A fitted model's guesses (not calculations):

Calculations on Zr5Si3(10-10) grown on MgO(100) with ML-r2SCAN+rVV10 (remark: this method failed a lab check) yield a work of separation of 1.2 J/m².
Calculations on TiSi(001) grown on TiNiSn(110) with ML-r2SCAN+rVV10 (remark: this method failed a lab check) yield a work of separation of 2.9 J/m².
With ML-r2SCAN+rVV10, we obtain for HoMg(100) grown on cubic CsPbBr3(100) (remark: this method failed a lab check) a work of separation of 2.0 J/m².
Calculations on Cmcm CaAg(111) on Cmcm CrB(010), fit 3 with ML-r2SCAN+rVV10 (remark: this method failed a lab check) yield a work of separation of 2.5 J/m².